Estimates from a network trained on simulations for possibly hypothetical materials (not simulated directly).

[ML-r2SCAN+rVV10] Cu2Ni5Os2Te6 (space group P4_2/mnm, #136): formation energy = -0.01 eV atom⁻¹